Properties predicted by machine learning for materials that may not exist

crystal & functional & remark & result \\
\hline
amorphous La$_{0.42}$Sc$_{0.33}$Hf$_{0.25}$O$_{0.989}$N$_{0.424}$ & ML-r2SCAN+rVV10 & a learned potential made the glass & density 6.4 g/cm³ \\
monolayer ZrS$_{2}$ supported on In (001) & ML-r2SCAN+rVV10 & - & unrelaxed work of separation 0.5 J/m² \\